Properties predicted by machine learning for materials that may not exist (not first-principles results).

We ran ML-r2SCAN+rVV10 with HSE06 band edges on TaB(010) [Cmcm] on an Ag$_{3}$AsSe$_{3}$(11$\bar{2}$0) [R3c] substrate (remark: this method failed a lab check) and found that its electron barrier is 0.98 eV.
We ran ML-r2SCAN+rVV10 with HSE06 band edges on Ru(0001) [P6$_{3}$/mmc] on a ScNbO$_{4}$(110) [P2/c] substrate (remark: this method failed a lab check) and found that its electron barrier is 1.44 eV.
We ran ML-r2SCAN+rVV10 with HSE06 band edges on Cu$_{3}$Al(001) [Pmmn] on an YSF(10$\bar{1}$0) [P6$_{3}$/mmc] substrate (remark: this method failed a lab check) and found that its electron barrier is 0.72 eV.
We ran ML-r2SCAN+rVV10 with HSE06 band edges on Co(111) [Fm$\bar{3}$m] on a BeSe(111)A [F$\bar{4}$3m] substrate (remark: this method failed a lab check) and found that its electron barrier is 1.63 eV.
When Ru(10$\bar{1}$0) [P6$_{3}$/mmc] on a Bi$_{2}$Al$_{4}$O$_{9}$(010) [Pbam] substrate is calculated with ML-r2SCAN+rVV10 with HSE06 band edges (remark: this method failed a lab check), the electron barrier is 1.23 eV.
We ran ML-r2SCAN+rVV10 with HSE06 band edges on PtTe$_{2}$(0001) [P$\bar{3}$m1] on a CaZnF$_{4}$(001) [I4$_{1}$/a] substrate (remark: this method failed a lab check) and found that its electron barrier is 2.08 eV.
When TiAl(101) [P4/mmm] on a CuAlO$_{2}$(01$\bar{1}$2) [R$\bar{3}$m] substrate, coincidence cell 2 is calculated with ML-r2SCAN+rVV10 with HSE06 band edges (remark: this method failed a lab check), the electron barrier is 1.49 eV.
When I4/mcm CuAl2(101) on P42/mnm ZnF2(101) is calculated with ML-r2SCAN+rVV10 with HSE06 band edges (remark: this method failed a lab check), the electron barrier is 1.07 eV.